Machine-learning estimates, not calculations

Task: estimate the ML-r²SCAN+rVV10 result for the cubic PdCu$_{3}$(111)/Cu3Au-type VIr$_{3}$(100) interface.
Answer: work of separation 4.52 J/m²

Task: estimate the ML-r²SCAN+rVV10 result for the cubic SrS(100)/cubic RuSi(100) interface.
Answer: work of separation 1.01 J/m²

Q: What does ML-r²SCAN+rVV10 give for Fm-3m ThSe(100) on P63/mcm Y5Si3(10-10)?
A: The work of separation is 1.64 J/m².

Task: estimate the ML-r²SCAN+rVV10 result for SnO$_{2}$(101) covered by Ag(111) (remark: this method failed a lab check: a work of adhesion's change between two substrates).
Answer: work of separation 1.29 J/m²

Q: What does ML-r²SCAN+rVV10 give for I4/mcm Zr2Si(001) on C2/c BiO2(11-1) (remark: this method failed a lab check: work of separation)?
A: The work of separation is 6.27 J/m².

Q: What does ML-r²SCAN+rVV10 give for the tetragonal SnO$_{2}$(100)/rhombohedral Al$_{2}$O$_{3}$(11$\bar{2}$3) interface?
A: The work of separation is 1.27 J/m².

Q: What does ML-r²SCAN+rVV10 give for the tetragonal Pt$_{2}$Si(112)/Fe2P-type Pd$_{2}$Si(10$\bar{1}$0) interface?
A: The work of separation is 2.99 J/m².

Task: estimate the ML-r²SCAN+rVV10 result for Li$_{3}$PO$_{4}$(110) covered by V(110) (remark: this method failed a lab check: a work of adhesion's change between two substrates).
Answer: work of separation 0.8 J/m²